Calculated results with some random noise added

tetragonal strontium titanate [I4/mcm, #140], Na-Na pair (Na_{Sr}–Na_{Sr}) by approximate HSE06 (remark: sensitive to the host's soft mode; the perfect host can distort, which the reference lacks; the host may rearrange around Na_Sr–Na_Sr(0)) => association energy for neutral defects (positive = bound) 0.68 eV
monoclinic hafnium oxide, Ta-Y pair (Ta_{Hf}–Y_{Hf}) by approximate HSE06 => charge-state transition level (1+/0) referenced to the VBM 0.48 eV
boron nitride [F-43m, #216], C-H pair (C_{N}–H_{i}) by approximate HSE06 => association energy for neutral defects (positive = bound) 4.94 eV
diamond cubic silicon [Fd-3m, #227], Au-Fe pair (Au_{Si}–Fe_{i}) by approximate HSE06 => association energy for Au_{Si} (q = -1) + Fe_{i} (q = 0) ⇌ (Au_{Si}–Fe_{i}) (q = -1) (positive = bound) 1.1 eV